BiIn₂GaSe₆ [P2₁/m] by ML-r2SCAN → ε∞ (r2SCAN) 8.6
Eu₄Mn₇CoF₂₄ [P3] by ML-r2SCAN+U and HSE06 → clamped-ion dielectric permittivity ε(∞) 2.58
Ho₂V₂O₇ [P1] by ML-HSE06 → clamped-ion dielectric permittivity ε(∞) 4.78
K3RbNbSe3F3 [I4mm] by ML-r2SCAN → ε∞ (r2SCAN) 3.47
Gd₁₆Hf₉Zr₃O₄₈ [P1] by ML-r2SCAN and HSE06 → clamped-ion dielectric permittivity ε(∞) 4.03
NaYGeS₄ [Pnma] by ML-r2SCAN → ε∞ (r2SCAN) 4.64
Ba₆Li₆Hf₃GeS₁₆ [C2/c] by ML-r2SCAN → ε∞ (r2SCAN) 5.77
Ba₂GdPaO₆ [Fm3̄m] by ML-r2SCAN → ε∞ (r2SCAN) 4.07